Calculated results with some random noise added

{"compound": "4H-SiC", "system": "pair made of a N atom occupying a C lattice site and a H interstitial", "method": "approximate HSE06", "association energy (N_C• + H_i• ⇌ (N_C–H_i)••, positive if bound) [eV]": -1}
{"compound": "cubic Y2O3", "space_group": "Ia-3", "system": "Ca on Y's site next to Hf on Y's site", "method": "approximate HSE06", "association energy (neutral defects, positive if bound) [eV]": 4.79}
{"compound": "wurtzite GaN", "space_group": "P63mc, No. 186", "system": "pair made of a Sc atom occupying a Ga lattice site and a F interstitial", "method": "approximate HSE06", "remark": "Sc_Ga–F_i can rearrange into a lower defect; F_i can rearrange into a lower defect", "association energy (neutral defects, positive if bound) [eV]": 0.87}
{"compound": "HfZrO4", "space_group": "Pc, No. 7", "system": "pair made of a Mg atom occupying a Hf lattice site and a Ta atom occupying a Hf lattice site, ordered alloy", "method": "approximate HSE06", "remark": "the host may rearrange around Mg_Hf–Ta_Hf(+2); the host may rearrange around Mg_Hf(+1); a lower state of Mg_Hf(+1) may be missing", "association energy (Mg_Hf• + Ta_Hf• ⇌ (Mg_Hf–Ta_Hf)••, positive if bound) [eV]": 0.52}
{"compound": "2H-WSe2", "system": "pair made of a Nb atom occupying a W lattice site and a P atom occupying a Se lattice site", "method": "approximate HSE06", "association energy (Fermi level at the conduction band minimum, positive if bound) [eV]": -1.05}
{"compound": "monoclinic HfO2", "system": "pair made of a Zr atom occupying a Hf lattice site and an O vacancy defect", "method": "approximate HSE06", "association energy (Zr_Hf× + Vac_O• ⇌ (Zr_Hf–Vac_O)•, positive if bound) [eV]": -0.01}
{"compound": "α-quartz SiO2", "system": "pair made of a Sn atom occupying a Si lattice site and interstitial O", "method": "approximate HSE06", "remark": "the host may rearrange around Sn_Si–O_i(-1)", "association energy (Sn_Si× + O_i′ ⇌ (Sn_Si–O_i)′, positive if bound) [eV]": 0.68}
{"compound": "2H-AlN", "system": "pair made of a C atom occupying a N lattice site and an O atom occupying a N lattice site", "method": "approximate HSE06", "association energy (neutral defects, positive if bound) [eV]": 4.34}
{"compound": "zinc-blende InP", "space_group": "F-43m, No. 216", "system": "pair made of an O atom occupying a P lattice site and an In vacancy defect", "method": "approximate HSE06", "remark": "O_P–v_In can rearrange into a lower defect; v_In can rearrange into a lower defect", "association energy (O_P• + Vac_In′ ⇌ (O_P–Vac_In)×, positive if bound) [eV]": 1.7}
{"compound": "corundum (Al2O3)", "system": "pair made of a Hf atom occupying an Al lattice site and a La atom occupying an Al lattice site", "method": "approximate HSE06", "association energy (Hf_Al× + La_Al× ⇌ (Hf_Al–La_Al)×, positive if bound) [eV]": 0.08}
{"compound": "cubic Sc2O3", "space_group": "Ia-3, No. 206", "system": "pair made of a F atom occupying an O lattice site and a F atom occupying an O lattice site", "method": "approximate HSE06", "association energy (F_O′ + F_O× ⇌ (F_O–F_O)′, positive if bound) [eV]": 0.63}
{"compound": "beta-Si3N4", "system": "pair made of a C atom occupying a N lattice site and an O atom occupying a N lattice site", "method": "approximate HSE06", "remark": "C_N–O_N(-2) has rearranged away from the named sites; the host may rearrange around C_N–O_N(-2); the host may rearrange around O_N(-3); some electrons of O_N(-3) may be the host's own", "association energy (Fermi level at the conduction band minimum, positive if bound) [eV]": -1.26}
{"compound": "Si-I", "system": "pair made of substitutional Al and substitutional C", "method": "approximate HSE06", "association energy (Fermi level at the conduction band minimum, positive if bound) [eV]": 0.82}
{"compound": "rhombohedral perovskite LaAlO3", "system": "pair made of a F atom occupying an O lattice site and a Si atom occupying an Al lattice site", "method": "approximate HSE06", "association energy (neutral defects, positive if bound) [eV]": 0.03}
{"compound": "baddeleyite (ZrO2)", "system": "pair made of a C atom occupying an O lattice site and a Ga atom occupying a Zr lattice site", "method": "approximate HSE06", "association energy (C_O••• + Ga_Zr′ ⇌ (C_O–Ga_Zr)••, positive if bound) [eV]": 2.21}
{"compound": "β-Ga2O3", "system": "pair made of a S atom occupying an O lattice site and interstitial Ga", "method": "approximate HSE06", "association energy (S_O× + Ga_i• ⇌ (S_O–Ga_i)•, positive if bound) [eV]": 0.06}
{"compound": "rutile SnO2", "space_group": "P42/mnm, No. 136", "system": "pair made of a Nb atom occupying a Sn lattice site and an O vacancy defect", "method": "approximate HSE06", "association energy (Nb_Sn• + Vac_O•• ⇌ (Nb_Sn–Vac_O)•••, positive if bound) [eV]": -0.3}
{"compound": "bixbyite In2O3", "space_group": "Ia-3", "system": "interstitial H next to interstitial O", "method": "approximate HSE06", "association energy (Fermi level in the middle of the gap, positive if bound) [eV]": 0.01}
{"compound": "zinc-blende AlAs", "system": "pair made of a Be atom occupying an Al lattice site and an Al vacancy defect", "method": "approximate HSE06", "remark": "Be_Al–v_Al can rearrange into a lower defect; v_Al can rearrange into a lower defect", "association energy (Fermi level at the conduction band minimum, positive if bound) [eV]": -0.8}
{"compound": "zincite (ZnO)", "system": "pair made of a Li atom occupying a Zn lattice site and a H interstitial", "method": "approximate HSE06", "remark": "a level of Li_Zn(0) may be missing; Li_Zn probably holds its hole too weakly here", "association energy (neutral defects, positive if bound) [eV]": 3.53}
{"compound": "α-quartz GeO2", "space_group": "P3121", "system": "vacancy of O next to interstitial H", "method": "approximate HSE06", "remark": "v_O–H_i(+3) may not be converged", "association energy (Vac_O•• + H_i• ⇌ (Vac_O–H_i)•••, positive if bound) [eV]": -1}
{"compound": "ZB GaAs", "system": "pair made of an In atom occupying a Ga lattice site and a N atom occupying an As lattice site", "method": "approximate HSE06", "association energy (neutral defects, positive if bound) [eV]": 0.32}
{"compound": "hexagonal BN", "system": "pair made of an Al atom occupying a B lattice site and a Be atom occupying a B lattice site", "method": "approximate HSE06", "association energy (Al_B× + Be_B× ⇌ (Al_B–Be_B)×, positive if bound) [eV]": 0.4}
{"compound": "hexagonal La2O3", "system": "pair made of an Al atom occupying a La lattice site and a Hf atom occupying a La lattice site", "method": "approximate HSE06", "association energy (Al_La× + Hf_La• ⇌ (Al_La–Hf_La)•, positive if bound) [eV]": 0.6}